Surrogate-model predictions

Q: What does ML-estimated HSE06 give for the (Mn_i + Ti_Hf) complex in monoclinic HfZrO4 in Pc (chemically ordered alloy)?
A: The binding energy (positive if they attract) (Ti_Hf(0) + Mn_i(0) → Ti_Hf–Mn_i(0)) is 0.79 eV.

Q: What does estimated HSE06 give for the (Co_i + Y_Hf) complex in o-HfO2 in Pca21?
A: The binding energy (positive if they attract) (Y_Hf(-1) + Co_i(-3) → Y_Hf–Co_i(-4)) is -0.01 eV.

Task: estimate the surrogate HSE06 result for the (V_Zr + Ca_Zr) complex in m-ZrO2.
Answer: binding energy (positive if they attract) (Ca_Zr(-2) + v_Zr(0) → Ca_Zr–v_Zr(-2)) 0.68 eV

Q: What does ML-predicted HSE06 give for Se on Si's site next to interstitial Cr in diamond cubic Si in Fd-3m?
A: The binding energy (positive if they attract) (Se_Si(+1) + Cr_i(+1) → Se_Si–Cr_i(+2)) is 0.2 eV.

Task: estimate the ML-estimated HSE06 result for the (C_O + Ag_Al) complex in theta-Al2O3.
Answer: binding energy (positive if they attract) (Ag_Al(0) + C_O(+3) → Ag_Al–C_O(+3)) 5.04 eV

Task: estimate the ML-predicted HSE06 result for the (O_i + Pd_Si) complex in 4H-SiC.
Answer: binding energy (positive if they attract) (Pd_Si(-2) + O_i(0) → Pd_Si–O_i(-2)) 0.77 eV

Q: What does ML-predicted HSE06 give for the (W_In + Ag_Ga) complex in monoclinic InGaZnO4 in P2/m (chemically ordered alloy)?
A: The binding energy (positive if they attract) (Fermi level at mid-gap) is 2 eV.

Q: What does ML-HSE06 give for interstitial Co next to interstitial Ga in wurtzite GaN in P63mc?
A: The binding energy (positive if they attract) (Fermi level at the conduction band's bottom) is 0.67 eV.

Q: What does ML-HSE06 give for the (K_i + Cr_i) complex in β-Ga2O3 in C2/m?
A: The binding energy (positive if they attract) (between neutral defects) is 0.24 eV.

Task: estimate the estimated HSE06 result for the (Be_i + Sc_Al) complex in AlN.
Answer: binding energy (positive if they attract) (between neutral defects) 0.51 eV

Q: What does estimated HSE06 give for Sn on Si's site next to interstitial Fe in α-quartz SiO2 in P3221?
A: The binding energy (positive if they attract) (between neutral defects) is 0.99 eV.

Task: estimate the surrogate HSE06 result for the (Sr_B + Re_B) complex in zinc-blende BN.
Answer: binding energy (positive if they attract) (between neutral defects) 3.57 eV

Task: estimate the estimated HSE06 result for the (O_i + C_O) complex in bixbyite In2O3.
Answer: binding energy (positive if they attract) (Fermi level at the host's own trapped hole's level) -0.45 eV

Task: estimate the surrogate HSE06 result for Be on Ga's site next to interstitial C in zinc-blende GaAs in F-43m.
Answer: binding energy (positive if they attract) (Be_Ga(-1) + C_i(0) → Be_Ga–C_i(-1)) 0.56 eV